All values below are estimates from a machine-learned model of what the named method would give, not calculations or measurements. Some random noise has been added.

In ML-predicted HSE06, the pair binding energy (energy of the isolated neutral defects minus that of the neutral pair) associated with the nearest-neighbour configuration of Cd on the Ge sublattice and Co occupying one Si site in SiGe (F-43m) is 0.71 eV.
The ML-predicted HSE06 result for the interstitial binding energy (relative to the existing neutral cluster and a distant neutral interstitial, positive if bound) of the Li interstitial trapped by the dopant-decorated vacancy As4V in Ge is 2.0 eV.
Based on ML-predicted HSE06, the defect-pair binding energy (all species neutral, positive for attraction) for a substitutional Fe atom and substitutional Na in adjacent positions in the germanium lattice is estimated at about 1.11 eV.
Using ML-predicted HSE06, we find that the incremental binding energy (separate cluster and interstitial minus the combined complex, all neutral) for silicon containing an interstitial Zr atom attached to a vacancy with four C on neighbouring lattice sites is 5.54 eV.
The interstitial trapping energy that ML-predicted HSE06 assigns to interstitial Cr held at a cluster of one C substituted next to a vacancy in silicon (remark: all defects neutral) is 3.92 eV.
ML-predicted HSE06 predicts the stepwise interstitial binding energy for interstitial Cu held at a monovacancy with four Ga substituted in its first shell in Si (Fd-3m) (remark: all defects neutral) to be 2.3 eV.
What does ML-predicted HSE06 give for the pair binding strength (energy by which the neutral pair lies below its separate neutral constituents) of Ge with substitutional Cd sitting right next to Ru substituting for Ge? about 0.7 eV.
Going by ML-predicted HSE06, the binding energy (cost of moving the two defects far apart, all species neutral) for the nearest-neighbour configuration of the Cr_Ge substitutional defect and Li at an interstitial site in SiGe should be 1.3 eV.
In this work, the pair dissociation energy (energy needed to split the neutral pair into isolated neutral defects) for the Hf_i defect and substitutional Sn on the Si site on neighbouring sites in SiGe, ordered as zinc blende (the real alloy is random) at the ML-predicted HSE06 level is 0.3 eV.
Going by ML-predicted HSE06, the neutral-interstitial binding energy for interstitial Zr bound to the BeV cluster in Si should be about 3.6 eV.
ML-predicted HSE06 puts the binding energy (cost of moving the two defects far apart, all species neutral) for the Hf interstitial and vanadium on the Ge sublattice side by side in germanium at 1.7 eV.
Property: interstitial binding energy (relative to the existing neutral cluster and a distant neutral interstitial, positive if bound); system: the Al interstitial bound to a complex of one vacancy and two C on adjoining lattice sites in silicon; ML-predicted HSE06 value: about 6.5 eV.
In the case of a defect pair in silicon with a single C interstitial next to a single Cr atom replacing Si, the pair binding energy (neutral charge states, negative if unbound) from ML-predicted HSE06 is 2.90 eV.
For the TeSeV complex in silicon (remark: all defects neutral), the overall binding energy at the ML-predicted HSE06 level of theory is 5.8 eV.
Q: What is the ML-predicted HSE06 trapping energy (energy released when the neutral cluster binds one more neutral interstitial) for the vacancy-centred BeV cluster in silicon after capturing the Nb_i defect? A: 2.9 eV.
Note that the ML-predicted HSE06 interstitial binding energy (relative to the existing neutral cluster and a distant neutral interstitial, positive if bound) for one Cr atom in an interstitial position trapped by the vacancy-centred Sn4V cluster in germanium is 2.0 eV.
